Approximate values from a learned model for real and hypothetical materials (not calculations)

crystal, symmetry, case, method, remark, result
CaNb2O4, No. 57, "Cl incorporated on the O sublattice, growth conditions most conducive to defect formation", ML-r2SCAN with HSE06 band edges, further charges may be stable, formation energy with Fermi level in mid gap 2.6 eV
BiCaLaO6Y, No. 2, -, ML-DFT-r2SCAN, -, formation energy -2.8 eV per atom
melt-quenched amorphous Ga19Si29Te33S19 (at.%), -, -, ML-DFT-r2SCAN, a learned potential made the glass, static dielectric constant 11
AuCu14Ga, No. 38, -, ML-DFT-r2SCAN, -, plasma frequency 6.9 eV
Mn2PdO6, P321, -, ML-r2SCAN+U, -, formation energy -1.4 eV per atom
"NaTaO3/BaSn0.25Ti0.75O3 heterojunction, coherently strained to (001)-oriented K0.5Na0.5TaO3", -, -, an ML model of a dielectric-dependent hybrid + spin-orbit coupling, this method failed a lab check, electron barrier from the first layer into the second -0.5 eV
CsCl-type TmTl(111)/PbFCl-type LaSF(001) stack, -, -, ML-r2SCAN+rVV10 with HSE06 band edges, this method failed a lab check; 4f levels left out, electron barrier -0.4 eV
"In0.0625Al0.875Ga0.0625N/Al0.75Ga0.25N heterojunction, coherently strained to (0001)-oriented GaN", -, -, ML-HSE06 + spin-orbit coupling, this method failed a lab check, hole barrier from the first layer into the second -0.1 eV
amorphous SiO2/HfO2 with an oxide layer of 50% In and 50% P, -, -, ML-DFT-r2SCAN, a learned potential made the glass; this method failed a lab check; the HfO2 is largely crystalline, threshold shift -0.26 V
melt-quenched amorphous Fe5B26P10N59 (at.%), -, -, ML-DFT-r2SCAN, a learned potential made the glass; the modulus is about 15% above a fully relaxed glass's, Young's modulus 146 GPa
amorphous As67Zr33 oxide, -, -, ML-r2SCAN+rVV10, a learned potential made the glass, formation energy -2.3 eV/atom
YGa on top of AlGaN2(0001), -, -, ML-r2SCAN with HSE06 band edges, this method failed a lab check, electron barrier 1.0 eV